Machine-learning estimates, not calculations

When C(0001) (P6_3/mmc)/Ba3W2O9(11-20) (R-3c) is calculated with ML-predicted r2SCAN+rVV10 (remark: this method failed a lab check: work of separation), the work of separation per unit area is 0.4 J/m2. We ran ML-predicted r2SCAN+rVV10 on Fd-3m C(111) on R-3 YI3(0001) and found that its work of separation per unit area is 0.3 J/m2. When Pm-3m YAg(110) on R-3m B(11-20) is calculated with ML-predicted r2SCAN+rVV10 (remark: this method failed a lab check: work of separation), the work of separation per unit area is 3.4 J/m2. We ran ML-predicted r2SCAN+rVV10 on Ta(110) (Im-3m)/CuInSe2(101) (I-42d) (remark: this method failed a lab check: work of separation) and found that its work of separation per unit area is 2.7 J/m2. When tungsten carbide-type TaN(10−10) with a Ti(0001) overlayer is calculated with ML-predicted r2SCAN+rVV10 (remark: this method has passed no lab check, and failed one on pairs that react), the interface separation energy is 4.5 J/m2. When WSe2(0001) (P6_3/mmc)/SnO2(101) (P4_2/mnm) is calculated with ML-predicted r2SCAN+rVV10, the work of separation per unit area is 0.4 J/m2. We ran ML-predicted r2SCAN+rVV10 on MoC(10−10) with a La(111) overlayer (remark: this method has passed no lab check, and failed one on pairs that react) and found that its interface separation energy is 3.7 J/m2. When SnO2(110) (P4_2/mnm)/AlTaO4(010) (Pbcn) is calculated with ML-predicted r2SCAN+rVV10, the work of separation per unit area is 1.1 J/m2. We ran ML-predicted r2SCAN+rVV10 on Au(100) (Fm-3m)/PtIn2(111) (Fm-3m) and found that its work of separation per unit area is 2 J/m2. We ran ML-predicted r2SCAN+rVV10 on NbRh3(110) (Pm-3m)/Ho(0001) (P6_3/mmc) and found that its work of separation per unit area is 4.6 J/m2. When Fd-3m C(110) on Pbcn Rh2O3(100) is calculated with ML-predicted r2SCAN+rVV10, the work of separation per unit area is 3.2 J/m2. When ZnPtF6(01-12) (R-3)/ZnS(110) (F-43m) is calculated with ML-predicted r2SCAN+rVV10, the work of separation per unit area is 0.6 J/m2. We ran ML-predicted r2SCAN+rVV10 on La2BiO2(101) (I4/mmm)/Ru2Si(010) (Pnma) and found that its work of separation per unit area is 2 J/m2. We ran ML-predicted r2SCAN+rVV10 on Li2O(110) with a Sr(001) overlayer (remark: this method failed a lab check: a work of adhesion's change between two substrates) and found that its interface separation energy is 0.7 J/m2. We ran ML-predicted r2SCAN+rVV10 on CuTe(001) (Pmmn)/Zr2InN(0001) (P6_3/mmc) and found that its work of separation per unit area is 2.3 J/m2. We ran ML-predicted r2SCAN+rVV10 on NbRu(101) (P4/mmm)/ZrGe(001) (Pnma) and found that its work of separation per unit area is 3.4 J/m2.